Neural-network predictions for materials that may not exist (not simulated directly)

Q: What does ML-r2SCAN give for Pd2PtCd2In [#26]?
A: The width of hyperbolic range is 0.00 eV.

Q: What does ML-r2SCAN give for Nb6Mo5Cu [#71]?
A: The width of hyperbolic range is 0.00 eV.

Q: What does ML-r2SCAN give for V4CoPt [#124]?
A: The width of hyperbolic range is 0.00 eV.

Q: What does ML-r²SCAN+rVV10 give for PtS [R-3m]?
A: The width of hyperbolic range is 0.01 eV.

Task: estimate the ML-r2SCAN result for ordered CaMg0.5Zn3.5 [#115].
Answer: width of hyperbolic range 0.00 eV

Q: What does ML-r2SCAN give for Hf5CuAg4 [P4/mmm]?
A: The width of hyperbolic range is 0.00 eV.

Task: estimate the ML-r2SCAN result for Pd8Bi2Sb [#123].
Answer: width of hyperbolic range 0.00 eV

Task: estimate the ML-r2SCAN result for Zr6Si [#57].
Answer: width of hyperbolic range 0.00 eV

Task: estimate the ML-r2SCAN result for BaCu3In3 [#59].
Answer: width of hyperbolic range 0.00 eV

Q: What does ML-r2SCAN give for Mg3RhIr2Sn3 [#189]?
A: The width of hyperbolic range is 0.00 eV.

Q: What does ML-r²SCAN+rVV10 give for Ho5ZnNb4 [#139]?
A: The width of hyperbolic range is 0.00 eV.

Q: What does ML-r2SCAN give for Cu3MgAg3Rh2 [#2]?
A: The width of hyperbolic range is 0.00 eV.

Q: What does ML-r2SCAN give for La6SiSe2S3 [#12]?
A: The width of hyperbolic range is 0.00 eV.

Q: What does ML-r2SCAN give for VMo2Al9 [#123]?
A: The width of hyperbolic range is 0.00 eV.

Q: What does ML-r2SCAN give for HfSn2Ni [#123]?
A: The width of hyperbolic range is 0.00 eV.

Q: What does ML-r²SCAN+rVV10 give for AuGeSb2 [#10]?
A: The width of hyperbolic range is 0.00 eV.

Q: What does ML-r²SCAN+rVV10 give for Nb4AlO7 [P-3m1]?
A: The width of hyperbolic range is 0.19 eV.

Task: estimate the ML-r2SCAN result for La2NiAl2 [#12].
Answer: width of hyperbolic range 0.00 eV

Q: What does ML-r²SCAN+rVV10 give for Ce4Y3S8 [C2/m]?
A: The width of hyperbolic range is 0.00 eV.

Task: estimate the ML-r2SCAN result for Si8NiPd7Au8 [Pmmn].
Answer: width of hyperbolic range 0.00 eV

Task: estimate the ML-r2SCAN result for SrNiPdAs2 [#119].
Answer: width of hyperbolic range 0.00 eV

Q: What does ML-r2SCAN give for Zr5MnZn4 [#123]?
A: The width of hyperbolic range is 0.00 eV.

Task: estimate the ML-r²SCAN+rVV10 result for SrCa2Hg3Bi6 [#129].
Answer: width of hyperbolic range 0.04 eV

Q: What does ML-r2SCAN give for CaAl2Si2 [#5]?
A: The width of hyperbolic range is 0.00 eV.